A fitted model's guesses for possibly hypothetical materials (not first-principles results).

## BiZnF5(20-1) (C2/c, No. 15)
ML-r2SCAN+U results
ionization potential (IP): 8.16 eV

## Li2Zn2O3 (P43212), (102) surface
ML-DFT-r2SCAN results
ionization potential (IP): 4.96 eV